Properties predicted by machine learning for materials that may not exist

We ran ML-r2SCAN on TiIr5Ga2 (I4/mmm, tetragonal) and found that its lowest plasmon is 20 eV. When Sc6MgIn5 (Immm, orthorhombic) is calculated with ML-r2SCAN, the lowest plasmon is 13 eV. We ran ML-r2SCAN on SrNi2Sn (P63/mmc, hexagonal) and found that its lowest plasmon is 12 eV. We ran ML-r2SCAN on Ta5Ga (P4/mmm) and found that its lowest plasmon is 22 eV. When TaY2PAl (P-6, hexagonal) is calculated with ML-r2SCAN, the lowest plasmon is 16 eV. When Zr5Sn3S (P63/mcm, hexagonal) is calculated with ML-r2SCAN, the lowest plasmon is 17 eV. We ran ML-r2SCAN on Ca3Hf4Ge4As6P3 (P4/mmm) and found that its lowest plasmon is 17 eV. We ran ML-r2SCAN on Hf5NbN6 (C2/m, monoclinic) and found that its lowest plasmon is 4 eV. We ran ML-r2SCAN on Y2Ga3Pt (Cmmm, orthorhombic) and found that its lowest plasmon is 14 eV. We ran ML-r2SCAN on La6In2PtRh2Au5 (P3m1, trigonal) and found that its lowest plasmon is 12 eV. When Ta2NbRe (Fm-3m, cubic) is calculated with ML-r2SCAN, the lowest plasmon is 18 eV. When NiAu3 (I4/mcm, tetragonal) is calculated with ML-r2SCAN, the lowest plasmon is 19 eV.